ML estimates

Calculations on LaRh3 on top of Ge(111) with ML-r2SCAN with HSE06 band edges (remark: this method failed a lab check) yield an electron barrier of 0.60 eV. Calculations on TiPt8 on top of BeTe(001) with ML-r2SCAN with HSE06 band edges (remark: this method failed a lab check) yield an electron barrier of 2.07 eV. Calculations on V2Ga5 on top of Si(001) with ML-r2SCAN with HSE06 band edges (remark: this method failed a lab check) yield an electron barrier of 0.50 eV. With ML-r2SCAN with HSE06 band edges, we obtain for Y3Si5 on top of 3C-SiC(110) (remark: this method failed a lab check) an electron barrier of 0.50 eV. With ML-r2SCAN with HSE06 band edges, we obtain for PdSb on H-terminated diamond(110) (remark: this method failed a lab check) an electron barrier of 4.91 eV. With ML-r2SCAN with HSE06 band edges, we obtain for NbIr3 on top of AlN(10-10) (remark: this method failed a lab check) an electron barrier of 3.02 eV. Calculations on MgIn on top of 3C-SiC(110) with ML-r2SCAN with HSE06 band edges (remark: this method failed a lab check) yield an electron barrier of 0.72 eV. With ML-r2SCAN with HSE06 band edges, we obtain for YRh on top of ZnO(0001) (remark: this method failed a lab check) an electron barrier of -0.59 eV. Calculations on ZrRuSi on top of Ge(110) with ML-r2SCAN with HSE06 band edges (remark: this method failed a lab check) yield an electron barrier of 0.46 eV. Calculations on ScFe2 on top of diamond(001) with ML-r2SCAN with HSE06 band edges (remark: this method failed a lab check) yield an electron barrier of 3.90 eV. Calculations on SrVO3 on top of Si(111), with interfacial P with ML-r2SCAN with HSE06 band edges (remark: this method failed a lab check) yield an electron barrier of 0.38 eV. With ML-r2SCAN with HSE06 band edges, we obtain for Fe5Si3 on top of AlP(001) (remark: this method failed a lab check) an electron barrier of 0.70 eV. Calculations on YPt2 on top of ZnO(000-1) with ML-r2SCAN with HSE06 band edges (remark: this method failed a lab check) yield an electron barrier of -0.06 eV. Calculations on Pt3Zn on top of Cd2SeTe(110) with ML-r2SCAN with HSE06 band edges (remark: this method failed a lab check) yield an electron barrier of -0.04 eV. Calculations on ScRh3 on O-terminated diamond(111) with ML-r2SCAN with HSE06 band edges (remark: this method failed a lab check) yield an electron barrier of 4.13 eV. Calculations on Pt3Sn on top of O-terminated diamond(111) with ML-r2SCAN with HSE06 band edges (remark: this method failed a lab check) yield an electron barrier of 3.68 eV.